Surrogate-model predictions

| formula | theory | remark | interfacial work of separation [J/m^2] |
|---|---|---|---|
| CoGe(100) deposited on V3Si(100) | ML-predicted r²SCAN+rVV10 | - | 3.9 |
| Fm-3m HfN(100) on I4/mmm Y2BiO2(103) | ML-predicted r²SCAN+rVV10 | - | 1.6 |
| VIr3(110) deposited on RuO2(100) | ML-predicted r²SCAN+rVV10 | - | 3.5 |
| Ru(0001)/WSi2(110) interface | ML-predicted r²SCAN+rVV10 | this method has passed no lab check, and failed one on pairs that react | 5 |
| YSi(010) deposited on ScAl3(110) | ML-predicted r²SCAN+rVV10 | - | 2.3 |
| Cu2GeSe3(010) deposited on K2Se(110) | ML-predicted r²SCAN+rVV10 | - | 0.7 |
| Cmcm ZrSi(010) on F-43m LiAlSi(100) | ML-predicted r²SCAN+rVV10 | this method failed a lab check: work of separation | 2.2 |
| Ti2N(210) deposited on Ba2ZnN2(001) | ML-predicted r²SCAN+rVV10 | this method failed a lab check: work of separation | 1.6 |
| Au(111) deposited on Cu2SnTe3(121) | ML-predicted r²SCAN+rVV10 | - | 1 |
| GaSe(0001) (P63/mmc) deposited on CaO(100) | ML-predicted r²SCAN+rVV10 | - | 0.4 |
| CaCrO4(100) deposited on cubic ZrO2(111) | ML-predicted r²SCAN+rVV10 | - | 0.9 |
| Pnma IrSi(010) on Immm Li2PdO2(001) | ML-predicted r²SCAN+rVV10 | this method failed a lab check: work of separation | 1 |
| Ta2N(10-10) deposited on W2C(010) | ML-predicted r²SCAN+rVV10 | - | 7.2 |
| Nb5Se4(100) deposited on cubic HfO2(110) | ML-predicted r²SCAN+rVV10 | this method failed a lab check: work of separation | 0.8 |
| In(110) deposited on trigonal SiO2(01-11) | ML-predicted r²SCAN+rVV10 | this method failed a lab check: work of separation | 0.9 |
| Ca(001)/TiC(110) interface | ML-predicted r²SCAN+rVV10 | this method has passed no lab check, and failed one on pairs that react | 2.8 |
| RuAl(110)/TiO2-terminated SrTiO3(001) interface | ML-predicted r²SCAN+rVV10 | this method failed a lab check: a work of adhesion's change between two substrates | 1.7 |
| Fm-3m Al(100) on P42/ncm AuBr(001) | ML-predicted r²SCAN+rVV10 | this method failed a lab check: work of separation | 0.3 |
| Be(0001)/YTaO4(010) interface | ML-predicted r²SCAN+rVV10 | this method failed a lab check: a work of adhesion's change between two substrates | 0.7 |
| C2/m Ni3Sn4(20-1) on P6422 TaSi2(0001) | ML-predicted r²SCAN+rVV10 | - | 3 |
| Ti(0001)/MgTiO3(0001) interface | ML-predicted r²SCAN+rVV10 | this method failed a lab check: a work of adhesion's change between two substrates | 2.5 |
| Im-3m Li(110) on Pnma IrGe(011) | ML-predicted r²SCAN+rVV10 | - | 2.6 |
| YSe(100) deposited on AlSb(110) | ML-predicted r²SCAN+rVV10 | this method failed a lab check: work of separation | 0.8 |
| I41/a ZrGeO4(001) on Fm-3m CdO(100) | ML-predicted r²SCAN+rVV10 | - | 0.9 |